Predictions of a model fitted to DFT for known or invented materials

Ag2ZnGeSe4 (I-4), Ag migration by the vacancy mechanism, path: the easiest
functional: ML-r2SCAN+rVV10 on a learned potential's paths
migration barrier: 0.54 eV

Ni3Ir on amorphous SiO2
functional: ML-r²SCAN
remark: a learned potential made the glass; this method failed a lab check
effective workfunction Φ_eff: 4.35 eV

Er6ZnSb (erbium zinc antimonide) (Cmc21)
functional: ML-r²SCAN
remark: 4f levels left out
estimated band-gap energy: 0.00 eV

ZnO/Al0.125Ga0.875N on AlN(0001)
functional: ML-HSE06 + SOC
remark: this method failed a lab check
valence band discontinuity ΔEv (positive if higher in ZnO): 0.21 eV